ML estimates for real and hypothetical materials (not first-principles results).

compound & space group & method & result \\
\hline
Hf2RhGa2 & P4/mbm & ML-r2SCAN & transverse sound speed 2.67 km/s \\
PtSn(10$\bar{1}$1) [P6$_3$/mmc] deposited on CuGaSe$_2$(110) [I$\bar{4}$2d], lattice match 2 & - & ML-r2SCAN+rVV10 & shortest distance across 2.42 Å \\